Values estimated by a neural network for real and hypothetical materials (not first-principles results):

| Formula | Symmetry | Functional | Bandgap pressure coefficient α_P [meV/GPa] |
|---|---|---|---|
| orthorhombic Al5P3Se3 | Pmm2, no. 25 | ML-r2SCAN+rVV10 | -45 |
| tetragonal Ba8Sb4OF2 | I4/mmm, no. 139 | ML-r2SCAN+rVV10 | -40 |
| monoclinic Mg2LaWO6 | C2/m, no. 12 | ML-r2SCAN+U | -5 |
| monoclinic C6H4B2O7 | P21, no. 4 | ML-r2SCAN+rVV10 | -119 |
| rhombohedral Mg6In3Te22I13 | R-3c, no. 167 | ML-r2SCAN+rVV10 | -47 |
| orthorhombic K2CdF4 | Cmce, no. 64 | ML-DFT-r2SCAN | 25 |
| monoclinic sodium metaphosphate (NaPO3) | P21/c, no. 14 | ML-DFT-r2SCAN | 87 |
| rhombohedral SiGe2S6 | R3, no. 146 | ML-r2SCAN+rVV10 | -13 |
| monoclinic FeGa7Al24N32 | Cm, no. 8 | ML-DFT-r2SCAN | 1 |
| triclinic Ca2ZnY2HSi4BO16 | P-1, no. 2 | ML-r2SCAN+U | 39 |
| triclinic Rb2SiSe3 | P-1, no. 2 | ML-r2SCAN+rVV10 | 23 |
| La2Ag3ScS6 | C2/m | ML-r2SCAN+rVV10 | -42 |
| trigonal BaSrCrAs2PtO12 | P312, no. 149 | ML-DFT-r2SCAN | 5 |
| tetragonal Sr2CaAsP | P4/mmm, no. 123 | ML-r2SCAN+rVV10 | 10 |
| LiNaHVO3 | C2 | ML-r2SCAN+rVV10 | -2 |